Surrogate-model predictions

Within surrogate r2SCAN+rVV10, the monoclinic InTaO4(010)/cubic C(110) interface is found to have an interfacial work of separation of 2.25 J m-2. Within surrogate r2SCAN+rVV10, the hexagonal Na3P(0001)/wurtzite-derived Zn2PN3(100) interface is found to have an interfacial work of separation of 0.88 J m-2. the cubic LaCd(110)/orthorhombic Ir2Si(001) interface was studied in surrogate r2SCAN+rVV10, where its interfacial work of separation equals 3.64 J m-2. the cubic TiN(100)/tetragonal CdGeAs2(100) interface was studied in surrogate r2SCAN+rVV10 (remark: this method failed a lab check: work of separation), where its interfacial work of separation equals 0.9 J m-2.